Rough figures, taken from calculations and perturbed at random.

Evaluating the segregation energy E_seg from the Si₀.₇₅Ge₀.₂₅ interior for an interfacial Be_Ge or Be_Si defect in the Si₀.₇₅Ge₀.₂₅/Si(110) heterostructure (1.19×10¹⁴ atoms/cm²) (remark: the alloy is an ordered stand-in) with approximate DFT (r2SCAN) gives 0.1 eV.
Note that the approximate DFT (r2SCAN) interface segregation energy E_seg with respect to bulk Si for Cu as an interstitial at the interface of Ge on Si(001) (1.69×10¹⁴ per cm²) (remark: another sort of site lies lower) is 0.04 eV.
In this work, the segregation energy E_seg from the Si₀.₅Ge₀.₅ interior for an interfacial In_Ge or In_Si defect in the Si₀.₅Ge₀.₅/Si(001) heterostructure (0.84×10¹⁴ atoms/cm²) (remark: the alloy is an ordered stand-in) at the approximate DFT (r2SCAN) level is 0.1 eV.
Next is In_Ge or In_Si at the Ge/Si₀.₂₅Ge₀.₇₅(001) heterointerface (1.59×10¹⁴ atoms/cm²) (remark: the alloy is an ordered stand-in), where approximate hybrid DFT (HSE06) puts the interface segregation energy E_seg with respect to bulk Ge at -0.02 eV.
For the segregation energy E_seg from the In₀.₅Ga₀.₅P interior for Bi_P at the In₀.₅Al₀.₅P/In₀.₅Ga₀.₅P(001) interface (0.78×10¹⁴ atoms/cm²), the approximate DFT (r2SCAN) value is about -0.01 eV.
Using approximate DFT (r2SCAN), we find that the segregation energy E_seg from the Si₀.₅Ge₀.₅ interior for F_i at the Si₀.₅Ge₀.₅/Si(001) heterointerface (1.69×10¹⁴ atoms/cm²) (remark: the alloy is an ordered stand-in) is 0.06 eV.
With exchange and correlation described by approximate hybrid DFT (HSE06), the interface segregation energy E_seg with respect to bulk Si for B in place of Ge or Si at the interface of Si0.5Ge0.5 on Si(111) (1.95×10¹⁴ per cm²) (remark: the alloy is an ordered stand-in) is about -0.35 eV.
With exchange and correlation described by approximate hybrid DFT (HSE06), the interface segregation energy E_seg with respect to bulk Si for S in place of Si at the interface of GaP on Si(001) (1.69×10¹⁴ per cm²) is about -0.35 eV.
Within approximate DFT (r2SCAN), the segregation energy E_seg from the GaAs interior for Bi_As at the In₀.₂₅Ga₀.₇₅As/GaAs(001) interface (0.78×10¹⁴ atoms/cm²) comes to about -0.1 eV.
The table lists the approximate DFT (r2SCAN) segregation energy E_seg from the In₀.₅Ga₀.₅As interior for the Si-for-Ga or Si-for-In substitution at the heterointerface of In₀.₅Ga₀.₅As on (001)-oriented InP (1.43×10¹⁴ atoms/cm²) (remark: another sort of site lies lower) as 0.02 eV.
The approximate DFT (r2SCAN) result for the interface segregation energy E_seg with respect to bulk Si of Cu_i at the GaP/Si(001) heterointerface (1.69×10¹⁴ atoms/cm²) is -0.08 eV.
Modelling the Cd-for-Al or Cd-for-Ga substitution at the heterointerface of AlN on (0001)-oriented GaN (2.85×10¹⁴ atoms/cm²) with approximate DFT (r2SCAN), one finds that the segregation energy E_seg from the GaN interior is -0.12 eV.
With the approximate DFT (r2SCAN) functional, the interface segregation energy E_seg with respect to bulk Si for an interfacial S_Ge or S_Si defect in the Si₀.₅Ge₀.₅/Si(001) heterostructure (1.69×10¹⁴ atoms/cm²) (remark: the alloy is an ordered stand-in) works out to 0.01 eV.
Note that the approximate DFT (r2SCAN) segregation energy E_seg from the GaAs interior for P in place of As at the interface of AlAs on GaAs(001) (0.78×10¹⁴ per cm²) is -0.1 eV.
The table lists the approximate DFT (r2SCAN) segregation energy E_seg from the InP interior for the Se-for-As or Se-for-P substitution at the heterointerface of In₀.₅Al₀.₅As on (001)-oriented InP (0.72×10¹⁴ atoms/cm²) as 0.0 eV.
Approximate hybrid DFT (HSE06) segregation energy E_seg from the GaAs interior for the Zn-for-Al or Zn-for-Ga substitution at the heterointerface of Al₀.₅Ga₀.₅As on (001)-oriented GaAs (1.56×10¹⁴ atoms/cm²): about 0.1 eV.
